Sr14Mg7HgTe2 [P63/mmc] by ML-r²SCAN → Young's modulus of elasticity 28.8 GPa
La₂Sb₄O₁₃ [C2/c] by ML-r²SCAN + spin-orbit coupling → bandgap (r2SCAN, SOC included) 2.98 eV